Surrogate-model predictions

- α-Al2O3 (R-3c), C substituting for O with a single Be atom replacing Al as its nearest neighbour: surrogate HSE06 association energy for Be_Al(-1) + C_O(+2) → Be_Al–C_O(+1) 2.03 eV
- wurtzite GaN, complex of Na occupying one Ga site and the S-on-N substitution at nearest-neighbour separation: estimated HSE06 binding energy of the pair in charge state +1 0.74 eV
- rhombohedral LaAlO3, As_O-N_i complex: ML-predicted HSE06 binding energy of the complex formed via As_O(+1) + N_i(+1) → As_O–N_i(+2) 1.65 eV
- rock-salt MgO, complex of substitutional Li on the Mg sublattice and N on the O site: ML-estimated HSE06 binding energy of the pair in charge state -1 0.19 eV
- α-quartz SiO2, complex of silver on the silicon site and a K_i interstitial: ML-estimated HSE06 complex binding energy, Ag_Si(0) + K_i(+1) → Ag_Si–K_i(+1) 1.18 eV
- h-BN (P63/mmc), Li atom at an interstitial site beside K at a B site: ML-estimated HSE06 Fermi-level-dependent binding energy at the conduction band's bottom 2.77 eV
- wurtzite ZnO, complex of one Li atom in an interstitial position and Y occupying one Zn site at nearest-neighbour separation: surrogate HSE06 binding energy, neutral complex from neutral partners -0.39 eV
- rutile GeO2, As_Ge-Cu_i complex: ML-HSE06 binding energy (positive if they attract) (As_Ge(+1) + Cu_i(+1) → As_Ge–Cu_i(+2)) -0.2 eV
- HfZrO4 (Pc), vacant Hf site next to the Mn_i defect, an ordered alloy: ML-HSE06 binding energy (positive if they attract) (v_Hf(-2) + Mn_i(+3) → v_Hf–Mn_i(+1)) 5.18 eV
- cuprite Cu2O, Sn replacing a Cu atom beside Si replacing a Cu atom: ML-HSE06 binding energy (positive if they attract) (Si_Cu(+1) + Sn_Cu(+1) → Si_Cu–Sn_Cu(+2)) -0.33 eV
- SiGe, ordered as zinc blende (the real alloy is random), N on Si's site next to Sc on Ge's site: ML-predicted HSE06 binding energy for N_Si(-1) + Sc_Ge(-1) → N_Si–Sc_Ge(-2) 0.81 eV
- zinc-blende GaSb, Te on Sb's site next to interstitial Cr: ML-predicted HSE06 binding energy for Te_Sb(+1) + Cr_i(0) + e⁻ → Te_Sb–Cr_i(0) 0.25 eV
- orthorhombic Si2N2O, F on N's site next to Sn on Si's site: ML-HSE06 binding energy (positive if they attract) (F_N(0) + Sn_Si(-2) → F_N–Sn_Si(-2)) 2.03 eV
- monoclinic HfO2, W substituting for Hf next to the Nb_Hf substitutional defect: surrogate HSE06 fixed-charge binding energy for Nb_Hf(-1) + W_Hf(0) → Nb_Hf–W_Hf(-1) 0.08 eV
- HfSiO4 (I41/amd), Be in place of one Hf atom paired with P on the Si site: ML-HSE06 defect-pair binding energy for Be_Hf(+1) + P_Si(+1) → Be_Hf–P_Si(+2) 0.21 eV
- wurtzite AlN (P63mc), phosphorus replacing an aluminum atom paired with a missing nitrogen atom: ML-predicted HSE06 energy lowering upon pairing, P_Al(-1) + v_N(-1) → P_Al–v_N(-2) 3.21 eV
- 4H-SiC, Sc_Si substitutional defect and a single O atom replacing C on neighbouring sites: ML-HSE06 binding energy of the complex formed via O_C(0) + Sc_Si(-1) → O_C–Sc_Si(-1) 1.57 eV
- zinc-blende GaAs, complex of phosphorus replacing an arsenic atom and substitutional sulfur on the arsenic sublattice: estimated HSE06 binding energy (positive if they attract) (P_As(0) + S_As(+1) → P_As–S_As(+1)) -0.01 eV
- crystalline InGaZnO4, with Ga and Zn ordered in rows, Fe replacing an In atom next to Sr on the Zn site: surrogate HSE06 binding energy (positive if they attract) (Fe_In(0) + Sr_Zn(0) → Fe_In–Sr_Zn(0)) 0.16 eV
- 2H-MoS2 (P63/mmc), N_S-O_i complex: ML-estimated HSE06 binding energy (positive if they attract) (between neutral defects) 0.55 eV
- diamond cubic Si (Fd-3m), complex of an interstitial Co atom and As substituting for Si at nearest-neighbour separation: ML-estimated HSE06 binding energy (positive if they attract) (As_Si(+1) + Co_i(0) + e⁻ → As_Si–Co_i(0)) 0.22 eV
- bixbyite In2O3, S on O's site next to interstitial C: ML-predicted HSE06 binding energy (Fermi level at the host's own trapped hole's level) -4.42 eV
- 2H-WSe2 (P63/mmc), C on W's site next to P on Se's site: estimated HSE06 defect-pair binding energy for C_W(0) + P_Se(-1) → C_W–P_Se(-1) 0.31 eV
- β-Ga2O3 (C2/m), 1NN complex of Zn on the Ga sublattice with N at an interstitial site: ML-HSE06 energy gain upon Zn_Ga(-1) + N_i(+2) → Zn_Ga–N_i(+1) 1.27 eV